Machine-learning estimates, not calculations

Q: What does ML-predicted HSE06 give for interstitial C next to interstitial Fe in silicon?
A: The complex binding energy with E_F at the conduction band's bottom is 1.47 eV.

Task: estimate the ML-HSE06 result for the Cd_In-Nb_In pair in zinc-blende InP (remark: shallow levels aren't counted).
Answer: 0/-1 level below the conduction band minimum 0.03 eV

Task: estimate the ML-predicted HSE06 result for Sr at a site normally held by Hf with Be on the Hf sublattice as its nearest neighbour in monoclinic HfO2.
Answer: neutral binding energy 2.13 eV

Q: What does surrogate HSE06 give for a single Li atom replacing Ca with a single Ta atom replacing Ca as its nearest neighbour in fluorite CaF2 (remark: shallow levels aren't counted)?
A: The +2/+1 level, VBM-referenced is 4.66 eV.